Machine-learning estimates, not calculations

ML-predicted HSE06 gives a complex of Be on the Hf sublattice and one Li atom in an interstitial position at nearest-neighbour separation in monoclinic HfO2 a binding energy, neutral complex from neutral partners of 5.54 eV. ML-predicted HSE06 gives the B_Ti-Na_Ti complex in anatase TiO2 a E_B (neutral) of 1.5 eV. surrogate HSE06 gives a complex of one Sb atom in place of a host Sn atom and C occupying one O site at nearest-neighbour separation in rutile SnO2 an energy gain upon C_O(+2) + Sb_Sn(+1) → C_O–Sb_Sn(+3) of -0.41 eV. ML-HSE06 predicts that the Cd_Si substitutional defect next to O at an interstitial site in 4H-SiC has an association energy for Cd_Si(-1) + O_i(0) → Cd_Si–O_i(-1) of 0.96 eV. ML-predicted HSE06 predicts that an extra Fe atom between lattice sites and Ga substituting for Si on neighbouring sites in α-quartz SiO2 has a binding energy of the complex formed via Ga_Si(-1) + Fe_i(+1) → Ga_Si–Fe_i(0) of 1.48 eV. ML-estimated HSE06 predicts that the 1NN complex of the Li_i defect with one Mg atom in place of a host Al atom in zinc-blende AlAs in F-43m has a neutral complex dissociation energy of 2.61 eV. ML-estimated HSE06 predicts that one K atom in an interstitial position next to F on the O sublattice in corundum (Al2O3) has a defect-pair binding energy for F_O(-1) + K_i(+1) → F_O–K_i(0) of 1.41 eV. estimated HSE06 gives a C atom at an interstitial site beside substitutional Mg on the Sc sublattice in bixbyite Sc2O3 a neutral-state association energy of 3.26 eV. surrogate HSE06 predicts that a complex of Ca replacing an In atom and substitutional Nb on the In sublattice in bixbyite In2O3 in Ia-3 has a binding energy (positive if they attract) (Fermi level at mid-gap) of 1.01 eV. estimated HSE06 predicts that Nb substituting for Zn beside an As_Zn substitution in crystalline InGaZnO4, with Ga and Zn ordered in rows has a binding energy of the complex formed via As_Zn(+1) + Nb_Zn(+2) → As_Zn–Nb_Zn(+3) of -0.38 eV. ML-estimated HSE06 gives the V_Ga-Be_i complex in β-Ga2O3 a pair binding energy at total charge +2 of 2.05 eV. ML-HSE06 gives substitutional calcium on the gallium sublattice paired with interstitial cobalt in CuAu-type InGaAs2 (an ordered alloy) a binding energy (positive if they attract) (Ca_Ga(-1) + Co_i(+1) → Ca_Ga–Co_i(0)) of 0.48 eV. ML-predicted HSE06 gives Ga on the N sublattice and interstitial Cl on neighbouring sites in wurtzite AlN in P63mc a binding energy for all-neutral constituents of 1.53 eV. surrogate HSE06 gives a complex of a Ba atom occupying a Ga site and a F_N substitution in wurtzite GaN a fixed-charge binding energy (q = +2) of 1.3 eV. ML-HSE06 gives Ti occupying one Zr site with W at a site normally held by Zr as its nearest neighbour in monoclinic ZrO2 in P21/c a binding energy of the complex formed via Ti_Zr(-1) + W_Zr(0) → Ti_Zr–W_Zr(-1) of 0.07 eV. ML-predicted HSE06 predicts that a complex of substitutional F on the As sublattice and a Sb atom occupying a Ga site in zinc-blende GaAs has a binding energy (positive if they attract) (between neutral defects) of 2.43 eV. ML-estimated HSE06 gives interstitial Cu next to interstitial H in cubic diamond (C) an energy gain upon Cu_i(+1) + H_i(0) → Cu_i–H_i(+1) of 0.64 eV. ML-HSE06 gives the In_Mo-Zn_Mo pair in bulk 2H-MoS2 a neutral complex dissociation energy of 0.48 eV. ML-estimated HSE06 gives Te on O's site next to interstitial Cu in zincite (ZnO) a fixed-charge binding energy for Te_O(0) + Cu_i(+1) → Te_O–Cu_i(+1) of 0.33 eV. estimated HSE06 predicts that germanium at an yttrium site beside boron at an yttrium site in bixbyite Y2O3 has a neutral complex dissociation energy of 0.9 eV. ML-HSE06 predicts that the Zr-on-Al substitution immediately neighbouring the Sr_La substitutional defect in rhombohedral LaAlO3 has a charge-conserving binding energy for Sr_La(0) + Zr_Al(+1) → Sr_La–Zr_Al(+1) of 0.09 eV. ML-estimated HSE06 predicts that the nearest-neighbour pair of Zn on the Cd sublattice and Y substituting for Cd in zinc-blende CdTe in F-43m has a binding energy in the neutral charge state of 0.06 eV. ML-estimated HSE06 predicts that one N atom in place of a host O atom immediately neighbouring C on the O sublattice in rutile GeO2 in P42/mnm has a binding energy associated with C_O(+5) + N_O(0) → C_O–N_O(+5) of 3.35 eV. surrogate HSE06 gives S on Ge's site next to interstitial Be in germanium a fixed-charge binding energy (q = 0) of 1.43 eV.